Estimates, from a fitted model

Columns: ML-estimated bandgap [electron-volts]; ML-estimated volume per atom [Å³/atom]
CdTe0.4S0.6: 1.65, 28
RbHoZnSe3: 2.51, 28
Fe1.98Cu0.02O3: 2.19, 10.1
RbNdGeS4: 3.21, 27
K2Pd0.9Co0.1Br4: 1.68, 34
Ag3V0.94Nb0.06S4 (Pmn2_1, no. 31): 1.37, 23
Zn0.58Cd0.42Se: 2.16, 25
SrCa2As2: 1.88, 30
Ga2GePbS6: 2.50, 23
YTaN2O: 2.02, 12.2
Sm4S2.97Cl0.03O4: 2.65, 18.0
Pb0.97Ba0.03Se: 0.26, 29
Cu1.92O0.78N0.297P0.003: 2.03, 12.8
La(InSe2)3: 1.06, 26
Lu2MnCuO6: 1.38, 10.9
Ba1.2Sr0.8Bi2Se3O2: 1.24, 26